Surrogate-model predictions

monoclinic HfO2, complex of substitutional fluorine on the oxygen sublattice and substitutional lithium on the hafnium sublattice by estimated HSE06 → reaction energy gain for F_O(+1) + Li_Hf(-1) → F_O–Li_Hf(0) 0.94 eV
wurtzite GaN, complex of B in place of one Ga atom and Na substituting for Ga by estimated HSE06 → energy released by the reaction B_Ga(0) + Na_Ga(-2) → B_Ga–Na_Ga(-2) 0.4 eV